# Properties predicted by machine learning for possibly hypothetical materials (not first-principles results)

We ran ML-HSEsol on KLi3Zn10Te4Se8 (space group P-42m) and found that its predicted band gap is 2.1 eV.

We ran ML-RPBE on the (100) surface of YAu2Cu5Te8 (space group I4/mmm) and found that its adsorption energy of N by RPBE is 1.4 eV.

We ran ML-r²SCAN on YGaO3 (space group Aem2) and found that its static permittivity is 14.

We ran ML-r²SCAN+rVV10 on Zr2WPd (space group P4/mmm) and found that its shear modulus is 51 GPa.

When Sc5GaTe8 (space group P21/c) is calculated with ML-r²SCAN+rVV10, the hole mass is 0.6 m_e.

When a film of Ti5Si3(0001) on orthorhombic BiVO4(001) is calculated with ML-r²SCAN+rVV10 with HSE06 band edges (remark: this method failed a lab check), the electron barrier is 0.4 eV.

When the (10-11) surface of Sc2CuSi3 (space group P63/mmc) is calculated with ML-r²SCAN, the work function is 4.0 eV.

We ran ML-r²SCAN+rVV10 with HSE06 band edges on a film of Ag(111) on rock salt-structured LiF(110) and found that its electron barrier is 6.1 eV.

We ran ML-r²SCAN on Sn2SeS3 (space group Fm-3m) (remark: without LO-TO splitting) and found that its top optical phonon is 319 cm⁻¹.

When Mg/Si site exchange in MgSiAsP (space group Cc) (charge: 0) is calculated with ML-r²SCAN, the energy to exchange two nearby atoms is 1.8 eV.

We ran ML-r²SCAN+U+rVV10 on Cr3SBr7 (space group Pmmm) and found that its energy of formation is -0.9 eV per atom.

We ran ML-r²SCAN on CsH2PO4 (space group P21/c) and found that its energy of formation is -1.9 eV per atom.